Crystal	Symmetry	Case	Functional	Work function [eV]
V5Mn4Ga	P4/mmm	(211) surface	ML-DFT (r2SCAN)	4.0